Machine-learning estimates, not calculations

We ran estimated r2SCAN+rVV10 on Ti (0001) covered by LiPd (0001) and found that its work of separation is 4.6 J/m². When I-4 Zr3Te(101) on I41/amd Mg2NF(101) is calculated with estimated r2SCAN+rVV10 (remark: this method failed a lab check: work of separation), the work of separation is 1.4 J/m². We ran estimated r2SCAN+rVV10 on Cs2PbCl6 (111) covered by hexagonal La (0001) (remark: this method failed a lab check: work of separation) and found that its work of separation is 2.4 J/m². When Ge2ON2 (110) covered by VIr3 (110) is calculated with estimated r2SCAN+rVV10 (remark: this method failed a lab check: work of separation), the work of separation is 2.7 J/m². We ran estimated r2SCAN+rVV10 on TaAs2 (10-1) covered by Pt2B (0001) and found that its work of separation is 2.3 J/m². When K2S (110) covered by TiSb2 (101) is calculated with estimated r2SCAN+rVV10 (remark: this method failed a lab check: work of separation), the work of separation is 0.8 J/m². When GaP (100) covered by AgCl (100) is calculated with estimated r2SCAN+rVV10, the work of separation is 1 J/m². When I4/mmm Bi2O2Se(101) on Pnma BaSi2O5(100) is calculated with estimated r2SCAN+rVV10, the work of separation is 0.5 J/m². We ran estimated r2SCAN+rVV10 on TaC (100) covered by Mo3B2 (100) and found that its work of separation is 4 J/m². We ran estimated r2SCAN+rVV10 on Fm-3m HfB12(110) on P63/mmc Zr(10-10) and found that its work of separation is 5.5 J/m². When I4/m Hf5Te4(100) on P63/mmc Ru(10-10) is calculated with estimated r2SCAN+rVV10, the work of separation is 2.6 J/m². When the polar orthorhombic hafnia-structured HfO2 (100)/TiAl (101) interface is calculated with estimated r2SCAN+rVV10 (remark: this method failed a lab check: a work of adhesion's change between two substrates), the work of separation is 1.9 J/m². We ran estimated r2SCAN+rVV10 on I4/m Zr5Te4(110) on P6/mmm YCu5(10-10) and found that its work of separation is 1.6 J/m². When NaRhO2 (0001) covered by Dy (0001) is calculated with estimated r2SCAN+rVV10 (remark: this method failed a lab check: work of separation), the work of separation is 1.6 J/m². We ran estimated r2SCAN+rVV10 on PaIr3 (110) covered by SrHg (100) and found that its work of separation is 3.1 J/m². When Fm-3m ErAs(100) on P63/mmc InGaO3(11-20) is calculated with estimated r2SCAN+rVV10 (remark: this method failed a lab check: work of separation), the work of separation is 2 J/m². When hexagonal NbN (10-10) covered by ScGe2 (021) is calculated with estimated r2SCAN+rVV10, the work of separation is 1.6 J/m². We ran estimated r2SCAN+rVV10 on P63/mmc RhTe(10-10) on Pnma PtSi(101) and found that its work of separation is 1.2 J/m². We ran estimated r2SCAN+rVV10 on BiOF (001) covered by Ti3AlC2 (0001) (remark: this method failed a lab check: work of separation) and found that its work of separation is 2.8 J/m². We ran estimated r2SCAN+rVV10 on Mo2GaC (0001) covered by HfTe5 (021) and found that its work of separation is 2.5 J/m². When Cu2GeTe3 (010) covered by Ta2C (01-11) is calculated with estimated r2SCAN+rVV10, the work of separation is 1.9 J/m². We ran estimated r2SCAN+rVV10 on Pnma InSbS3(001) on P-3m1 HfSe2(0001) and found that its work of separation is 0.2 J/m². When P6/mmm YCo5(11-21) on P63/mmc Ti3AlC2(0001) is calculated with estimated r2SCAN+rVV10, the work of separation is 4.4 J/m². We ran estimated r2SCAN+rVV10 on HgCdTe2 (001) [zincblende (100)] covered by CuAu3 (100) (remark: this method failed a lab check: work of separation) and found that its work of separation is 1 J/m².